Machine-learning estimates, not calculations

ML-estimated HSE06 gives Y replacing Ga next to Se replacing O (Y(Ga)–Se(O)) in monoclinic Ga2O3 a complex binding energy (positive means attraction) for Fermi level in the middle of the gap of -0.26 eV.

ML-estimated HSE06 predicts that Zr replacing Si next to Mg replacing Si (Zr(Si)–Mg(Si)) in β-Si3N4 in P6_3/m, no. 176 has a complex binding energy (positive means attraction) for Fermi level at the valence band maximum of 0.71 eV.

estimated HSE06 predicts that Y replacing In next to Si replacing In (Y(In)–Si(In)) in CuAu-I ordered In0.5Ga0.5As (modeled as an ordered alloy) has a complex binding energy (positive means attraction) for neutral pair from neutral constituents of 0.04 eV.

ML-predicted HSE06 gives I replacing O next to I replacing O (I(O)–I(O)) in monoclinic HfO2 in P2_1/c, no. 14 a complex binding energy (positive means attraction) for I(O)^- + I(O)^+ -> (I(O)–I(O))^0 of 1.16 eV.

surrogate HSE06 gives the O self-interstitial next to Na replacing Si (O(i)–Na(Si)) in alpha-quartz SiO2 a complex binding energy (positive means attraction) for Fermi level at the conduction band minimum of -4.64 eV.

ML-HSE06 predicts that the vanadium interstitial next to the Ni interstitial in wurtzite GaN in P6_3mc, no. 186 has a complex binding energy (positive means attraction) for Ni(i)^+ + vanadium(i)^2+ -> (Ni(i)–vanadium(i))^3+ of -0.26 eV.

surrogate HSE06 predicts that Na replacing Cu next to As replacing O (Na(Cu)–As(O)) in Cu2O in Pn-3m, no. 224 has a complex binding energy (positive means attraction) for Fermi level in the middle of the gap of -0.25 eV.

ML-predicted HSE06 gives the vanadium interstitial next to Sn replacing Al in alpha-Al2O3 a complex binding energy (positive means attraction) for Sn(Al)^+ + vanadium(i)^3+ -> (Sn(Al)–vanadium(i))^4+ of -1.26 eV.

ML-predicted HSE06 gives the Na interstitial next to W replacing Zr (Na(i)–W(Zr)) in monoclinic ZrO2 a complex binding energy (positive means attraction) for neutral pair from neutral constituents of 0.79 eV.

ML-estimated HSE06 predicts that the O interstitial next to the Cr interstitial (O(i)–Cr(i)) in diamond-cubic Ge has a complex binding energy (positive means attraction) for Cr(i)^0 + O(i)^0 -> (Cr(i)–O(i))^0 of 0.57 eV.

estimated HSE06 gives Ag on In's site next to interstitial H in bixbyite In2O3 in Ia-3 a complex binding energy (positive means attraction) for Ag(In)^0 + H(i)^+ -> (Ag(In)–H(i))^+ of 0.53 eV.

ML-estimated HSE06 predicts that F replacing N next to Cd replacing B (F(N)–Cd(B)) in h-BN has a complex binding energy (positive means attraction) for Cd(B)^- + F(N)^0 -> (Cd(B)–F(N))^- of 2.67 eV.